Estimated by a model fitted to DFT

Ge (space group Fd-3m), C migration by the interstitial mechanism, diamond-cubic, charge +2 by ML-r2SCAN -> migration barrier 0.66 eV
zinc-blende InP (space group F-43m), N on P's site next to Nb on In's site by ML-estimated HSE06 -> binding energy for N_{P}⁰ + Nb_{In}⁺ -> (N_{P}–Nb_{In})⁺ (> 0 is attractive) 0.14 eV
4H-silicon carbide (space group P63mc), vacancy-assisted diffusion of substitutional nitrogen on silicon sites, triply negative by surrogate r2SCAN -> migration barrier 5.45 eV
aluminum nitride, phosphorus–zirconium complex (PN–ZrAl) by ML-predicted HSE06 -> binding energy for neutral defects (> 0 is attractive) 0.28 eV
zircon-type ZrSiO4 (space group I41/amd), diffusion of interstitial indium, singly positive by ML-r2SCAN -> migration barrier 0.17 eV
silicon, bismuth–sodium complex (Bi_{Si}–Na_{i}) by estimated HSE06 (remark: shallow levels aren't counted) -> trap level E_t − E_v (+/0) 0.95 eV
gallium nitride, carbon–nickel complex (C_{Ga}–Ni_{i}) by ML-HSE06 -> binding energy for C_{Ga}⁺ + Ni_{i}⁰ + e⁻ -> (C_{Ga}–Ni_{i})⁰ (> 0 is attractive) 1.54 eV
alpha-Al2O3 (space group R-3c), Sn on Al's site next to interstitial Ni by ML-predicted HSE06 (remark: shallow levels aren't counted) -> trap level E_t − E_v (4+/3+) 0.21 eV
2H-WSe2 (space group P63/mmc), Al on W's site next to Ga on W's site by surrogate HSE06 -> binding energy for neutral defects (> 0 is attractive) 0.79 eV
gallium antimonide, diffusion of interstitial palladium, net charge 0 by surrogate r2SCAN -> migration barrier 0.32 eV
cubic indium oxide, iron–gallium complex (FeIn–GaIn) by ML-estimated HSE06 (remark: shallow levels aren't counted) -> donor ionization energy (+/0) 2 eV
monoclinic HZO (space group Pc), aluminum–potassium complex (Al_{Hf}–K_{i}), ordered alloy by ML-predicted HSE06 -> binding energy for Al_{Hf}⁰ + K_{i}⁺ -> (Al_{Hf}–K_{i})⁺ (> 0 is attractive) 0.61 eV